Q: What does ML-r2SCAN with HSE06 band edges give for Al on Sn's site in Ca2SnO4 (I4/mmm) (remark: further charges may be stable)?
A: The ε(1-/0) − Ev is 1.21 eV.

Q: What does ML-HSE06 give for interstitial H in Sr3MgGe2O8 (P-3m1) (remark: further charges may be stable)?
A: The ε(1-/0) − Ev is 4.18 eV.

Q: What does ML-HSE06 give for a Cs-on-Ba substitution in Cu2BaGeSe4 (P3_121) (remark: further charges may be stable)?
A: The ε(1-/0) − Ev is 0.04 eV.

Q: What does ML-r2SCAN+rVV10 with HSE06 band edges give for Br on S's site in Ag2Fe2SeS3 (C2) (remark: further charges may be stable)?
A: The ε(1-/0) − Ev is 1.57 eV.

Q: What does ML-HSE06 give for a C-on-O substitution in scheelite-type CaSeO4 (remark: further charges may be stable)?
A: The ε(1-/0) − Ev is 4.20 eV.

Task: estimate the ML-HSE06 result for Cu on Si's site in Cu2SiS3 (Cmc21) (remark: further charges may be stable).
Answer: ε(1-/0) − Ev 0.31 eV

Q: What does ML-DD-RSH-CAM give for a missing Se atom in Ag2ZnBaSe2F2 (P4mm) (remark: further charges may be stable)?
A: The ε(1-/0) − Ev is 2.40 eV.

Task: estimate the ML-r2SCAN with HSE06 band edges result for an O self-interstitial in RaGe4O9 (P321) (remark: further charges may be stable).
Answer: ε(1-/0) − Ev 3.16 eV

Task: estimate the ML-r2SCAN with HSE06 band edges result for a Pt-on-Zn substitution in ordered Mg0.2Zn0.8Se (R3m) (remark: further charges may be stable).
Answer: ε(1-/0) − Ev 1.70 eV

Q: What does ML-HSE06 give for an As-on-Te substitution in InTe (R3m) (remark: further charges may be stable)?
A: The ε(1-/0) − Ev is 0.01 eV.

Task: estimate the ML-HSE06 result for a missing Se atom in SnBeAg2Se4 (I-42m) (remark: further charges may be stable).
Answer: ε(1-/0) − Ev 0.77 eV

Task: estimate the ML-r2SCAN+rVV10 with HSE06 band edges result for Br on Se's site in CdSe (P63mc) (remark: further charges may be stable).
Answer: ε(1-/0) − Ev 1.97 eV